Estimated by a model fitted to DFT

| formula | space group | case | theory | migration barrier [eV] |
|---|---|---|---|---|
| ZrO2 | P42/nmc | In migration by the interstitial mechanism, tetragonal, charge +1 | ML-estimated r²SCAN | 1.57 |
| ordered ferroelectric ZrHfO4 | - | iron hopping between interstitial positions, net charge +4 | surrogate HSE06 | 2.53 |
| SiC | P63mc | Ta migration by the interstitial mechanism, 4H, charge +3 | ML-estimated HSE06 | 2.32 |
| GaAs | - | hafnium hopping between interstitial positions, net charge +4 | ML-predicted r²SCAN | 2.18 |
| GaN | - | chromium hopping between interstitial positions, doubly positive | ML-predicted r²SCAN | 1.72 |
| corundum Al2O3 | - | zinc hopping between interstitial positions, net charge 0 | surrogate r²SCAN | 1.52 |
| InGaAs2 | P-4m2 | F migration by the interstitial mechanism, ordered zinc-blende, charge +1 | ML-estimated r²SCAN | 1 |
| ZnS | F-43m | W migration by the vacancy mechanism, zinc-blende, on Zn's site, paired with a vacancy of Zn, charge 0 | estimated HSE06 | 2.01 |